Estimated by a model fitted to DFT

1. zinc-blende GaP, +4 state of mobile interstitial Si: surrogate r2SCAN migration enthalpy 2 eV
2. In2O3, W_In + V_In complex, q = 0, bixbyite: estimated r2SCAN diffusion barrier 3.31 eV
3. ZnTe (F-43m), interstitial Cr diffusion, zinc-blende, charge +1: ML-r2SCAN migration enthalpy 0.52 eV
4. SiC, +1 state of Mo substituting C and migrating via a C vacancy, 3C: surrogate HSE06 kinetic barrier to long-range diffusion 5.39 eV
5. ZnSe (F-43m), Sb_i^+1, zinc-blende: surrogate HSE06 migration barrier 0.66 eV
6. TiO2, F_int [-1], anatase: estimated r2SCAN migration barrier 0.55 eV
7. CaF2 (Fm-3m), Sn on interstitial sites [+2], fluorite-type: ML-predicted HSE06 hopping barrier for long-range diffusion 1.81 eV
8. monoclinic ZrO2, Al atom at an interstitial site in charge state +1: estimated r2SCAN migration energy 2.45 eV
9. α-Al2O3, +1 state of Br_O + V_O complex: surrogate HSE06 migration energy 4.97 eV
10. GaN (P63mc), vacancy-mediated Sr diffusion, wurtzite, on Ga's site, paired with a vacancy of Ga, charge -4: ML-estimated r2SCAN kinetic barrier to long-range diffusion 2.6 eV
11. ZnO (P63mc), N_i in the +3 charge state, wurtzite: surrogate r2SCAN migration barrier 1.55 eV
12. Ga2O3 (C2/m), interstitial Co diffusion, β-phase, charge 0: ML-predicted r2SCAN kinetic barrier to long-range diffusion 0.07 eV
13. monoclinic HfO2, Br on O moving with a neighbouring V_O, q = +3: estimated r2SCAN kinetic barrier to long-range diffusion 2.34 eV
14. Si (Fd-3m), Sr_Si-V_Si pair with charge 0, diamond-cubic: ML-predicted r2SCAN rate-limiting migration barrier 2.41 eV
15. GaSb, Ti_i(+2), zinc-blende: surrogate r2SCAN activation energy for migration 1.22 eV
16. zinc-blende CdTe, C in interstitial configuration with charge +2: surrogate r2SCAN migration enthalpy 0.75 eV
17. Cu2O (Pn-3m), Fe migration by the interstitial mechanism, cuprite, charge +3: surrogate HSE06 migration energy 0.57 eV
18. BAs, +1 state of the interstitial Mn atom, zinc-blende: ML-r2SCAN energy barrier for diffusion (excluding formation) 1.97 eV
19. garnet Y3Al5O12, Sr interstitial with charge +2: surrogate HSE06 energy barrier for diffusion (excluding formation) 1.04 eV
20. LiTaO3 (R3c), I atom at an interstitial site in the -1 charge state, rhombohedral: estimated r2SCAN migration energy 1.14 eV